Surrogate-model predictions

ML-estimated r²SCAN+rVV10 gives TiB₂(101̄1) (P6/mmm) covered by LiGa(110) (Fd3̄m) a W_sep of 2.07 J m⁻². ML-estimated r²SCAN+rVV10 gives PdTe(101̄0) (P6₃/mmc) covered by NbIr₃(100) (Pm3̄m) a W_sep of 3.15 J m⁻². ML-estimated r²SCAN+rVV10 gives CuAl2-structured Ta₂Si(101) with a Cu(001) overlayer (remark: this method has passed no lab check, and failed one on pairs that react) a W_sep of 3.74 J m⁻². ML-estimated r²SCAN+rVV10 predicts that Pd₇Se₂(001) (P2₁/c) covered by Co₂FeAl(110) (Fm3̄m) has a W_sep of 3.1 J m⁻². ML-estimated r²SCAN+rVV10 gives As₂S₃(010) (P2₁/c) covered by WS₂(0001) (P6₃/mmc) a W_sep of 0.26 J m⁻². ML-estimated r²SCAN+rVV10 predicts that GdVO₄(100) (I4₁/amd) covered by AuZn(110) (Pm3̄m) (remark: this method failed a lab check: work of separation) has a W_sep of 0.67 J m⁻². ML-estimated r²SCAN+rVV10 gives B-terminated aluminium diboride-structured YB₂(0001) with a Ca(001) overlayer (remark: this method has passed no lab check, and failed one on pairs that react) a W_sep of 3.66 J m⁻². ML-estimated r²SCAN+rVV10 predicts that RbCl(100) (Fm3̄m) covered by NiTe₂(0001) (P3̄m1) (remark: this method failed a lab check: work of separation) has a W_sep of 0.23 J m⁻². ML-estimated r²SCAN+rVV10 gives I4/m Hf5Te4(100) on Ama2 Sr2GeSe4(100) (remark: this method failed a lab check: work of separation) a W_sep of 0.82 J m⁻². ML-estimated r²SCAN+rVV10 predicts that HfW₂(111) (Fd3̄m) covered by Pt(100) (Fm3̄m) has a W_sep of 6.77 J m⁻². ML-estimated r²SCAN+rVV10 predicts that HfB₂(0001) (P6/mmm) covered by Ti₃InN(100) (Pm3̄m) has a W_sep of 4.76 J m⁻². ML-estimated r²SCAN+rVV10 gives Mo₂GaC(101̄0) (P6₃/mmc) covered by W(110) (Im3̄m) a W_sep of 3.22 J m⁻². ML-estimated r²SCAN+rVV10 gives ZnF₂(100) (P4₂/mnm) covered by NaRhO₂(101̄4) (R3̄m) a W_sep of 1.05 J m⁻². ML-estimated r²SCAN+rVV10 gives AlP(110) (F4̄3m) covered by ScAuSn(110) (F4̄3m) a W_sep of 1.46 J m⁻². ML-estimated r²SCAN+rVV10 predicts that PtSb(101̄0) (P6₃/mmc) covered by Li(111) (Im3̄m) has a W_sep of 2.25 J m⁻². ML-estimated r²SCAN+rVV10 gives CdS(100) (F4̄3m) covered by Co₂FeAl(110) (Fm3̄m) (remark: this method failed a lab check: work of separation) a W_sep of 2.12 J m⁻².